Be4Ge5As6Po (F-43m) | ML-HSE | predicted electronic band gap 0.73 eV
Bi3InTa12O36 (Cm) | ML-GGA-PBEsol | modulus of rigidity 67 GPa